Neural-network predictions for known or invented materials (not first-principles results):

The (001) surface of Sr2RhAuAl4 [Amm2] was studied in ML-r2SCAN meta-GGA, where its surface energy per unit area equals 0.90 J/m^2.